Surrogate-model predictions

formula, method, remark, work per unit area to separate the interface into two free surfaces [J m⁻²]
Cmc21 SrBi2Ta2O9(100) on Pm-3m KMgF3(100), ML-r²SCAN+rVV10, -, 1
Fm-3m Ir(110) on Fd-3m Ge(111), ML-r²SCAN+rVV10, this method failed a lab check: work of separation, 3.6
P63/mmc MnSb(10-11) on F-43m BeTe(110), ML-r²SCAN+rVV10, this method failed a lab check: work of separation, 0.7
P63/mmc Mg(10-11) on Fm-3m Li3Sb(111), ML-r²SCAN+rVV10, this method failed a lab check: work of separation, 0.6
P-62m Pt2Ge(10-10) on Pnma SrY2O4(001), ML-r²SCAN+rVV10, this method failed a lab check: work of separation, 1.3
Cmcm ZrGe2(010) on P6/mmm LaGa2(0001), ML-r²SCAN+rVV10, -, 3
Im-3m Ta(110) on P-4m2 HgCdTe2(112) [zincblende (110)], ML-r²SCAN+rVV10, this method failed a lab check: work of separation, 2.2
P4/mbm Hf3Si2(110) on I23 Bi12SiO20(110), ML-r²SCAN+rVV10, this method failed a lab check: work of separation, 3.6
Cmcm Zr3AlN(001) on Fm-3m PtIn2(111), ML-r²SCAN+rVV10, -, 2.2
I4/mmm Ca2ZnN2(001) on F-43m InP(110), ML-r²SCAN+rVV10, -, 0.7
Fdd2 Y3Ge5(010) on Pm-3m BaMoO3(100), ML-r²SCAN+rVV10, -, 2.1
P63/mmc Tc(10-11) on P63/mmc Tb(10-10), ML-r²SCAN+rVV10, -, 3.9
P63/mmc Ti2AlC(0001) on Imma BaPbO3(110), ML-r²SCAN+rVV10, this method failed a lab check: work of separation, 4.7
Fm-3m Pt(100) on R-3m NaLuS2(10-14), ML-r²SCAN+rVV10, this method failed a lab check: work of separation, 1.7
P4/mmm MnPd(001) on Pmna PdP2O6(010), ML-r²SCAN+rVV10, this method failed a lab check: work of separation, 1.4
Cmc21 MoP2(111) on Cmcm Y3Ge4(001), ML-r²SCAN+rVV10, -, 2.1
Pm-3m HoHg(111) on R-3c Fe2O3(0001), ML-r²SCAN+rVV10, this method failed a lab check: work of separation, 3.8
Pm-3m AuZn(110) on Fm-3m ScB12(110), ML-r²SCAN+rVV10, -, 2.5
P63/mcm Hf5Ge3(10-10) on Fd-3m LaRh2(100), ML-r²SCAN+rVV10, -, 3.8
Fd-3m HfW2(100) on I4/mmm NbGa3(001), ML-r²SCAN+rVV10, -, 4.9
Fm-3m Au(110) on I4/mmm Y2BiO2(101), ML-r²SCAN+rVV10, -, 1.4
Pm-3m NiAl(110) on Pm-3m LaSn3(110), ML-r²SCAN+rVV10, -, 1.7
I4/mmm WSi2(110) on P6/mmm YGa2(10-11), ML-r²SCAN+rVV10, -, 2.6
R-3c LaCuO3(10-14) on Pm-3m SrHg(110), ML-r²SCAN+rVV10, -, 2.9